Learned estimates of DFT results for known or invented materials:

ML-HSE06 hybrid DFT run on amorphous lanthanum yttrium oxynitride (Y/(La+Y) = 0.28, N/(N+O) = 0.22) (remark: a learned potential made the glass) finished: estimated gap with tail states = 3.2 eV
ML-HSE06 hybrid DFT run on amorphous lanthanum silicon yttrium oxynitride (Si/(La+Si+Y) = 0.34, Y/(La+Si+Y) = 0.06, N/(N+O) = 0.21) (remark: a learned potential made the glass) finished: estimated gap with tail states = 4.1 eV
ML-r2SCAN meta-GGA run on amorphous Si0.53Al0.3Mg0.17O1.68 (remark: a learned potential made the glass) finished: estimated gap with tail states = 4.4 eV
ML-r2SCAN meta-GGA run on amorphous Si0.48Sc0.3Al0.22O1.74 (remark: a learned potential made the glass) finished: estimated gap with tail states = 4.3 eV
ML-HSE06 hybrid DFT run on amorphous 24.2Al₂O₃·38.5SrO·26.1MgO·11.2GeO₂ (remark: a learned potential made the glass) finished: estimated gap with tail states = 4.7 eV
ML-r2SCAN+D3 run on amorphous Si34S36Se30 (remark: a learned potential made the glass) finished: estimated band gap (tail states excluded) = 2.7 eV
ML-HSE06 hybrid DFT run on amorphous Te0.77Ge0.12Se0.08Sb0.03 (remark: a learned potential made the glass) finished: estimated band gap (tail states excluded) = 1.3 eV
ML-r2SCAN+D3 run on amorphous Se0.79Ge0.12Te0.09 (remark: a learned potential made the glass) finished: estimated band gap (tail states excluded) = 1.5 eV
ML-HSE06 hybrid DFT run on amorphous As0.42Se0.39Ga0.19 (remark: a learned potential made the glass) finished: estimated band gap (tail states excluded) = 2.0 eV
ML-HSE06 hybrid DFT run on amorphous silicon yttrium scandium oxynitride (Y/(Si+Y+Sc) = 0.39, Sc/(Si+Y+Sc) = 0.08, N/(N+O) = 0.05) (remark: a learned potential made the glass) finished: estimated gap with tail states = 5.2 eV
ML-r2SCAN meta-GGA run on amorphous Si0.45La0.29Ta0.26O1.98 (remark: a learned potential made the glass) finished: estimated gap with tail states = 4.1 eV
ML-HSE06 hybrid DFT run on amorphous Si13Ge21S66 (remark: a learned potential made the glass) finished: estimated band gap (tail states excluded) = 3.2 eV
ML-HSE06 hybrid DFT run on amorphous Te0.63As0.17Se0.11Si0.09 (remark: a learned potential made the glass) finished: estimated band gap (tail states excluded) = 1.5 eV
ML-r2SCAN+D3 run on amorphous S0.39Ge0.32Ta0.29 (remark: a learned potential made the glass) finished: estimated band gap (tail states excluded) = 2.0 eV
ML-HSE06 hybrid DFT run on amorphous Si94Sc3Y3 oxide (remark: a learned potential made the glass) finished: estimated gap with tail states = 6.3 eV
ML-r2SCAN meta-GGA run on amorphous Ta0.44Si0.37Al0.11Sr0.08O2.08 (remark: a learned potential made the glass) finished: estimated gap with tail states = 3.9 eV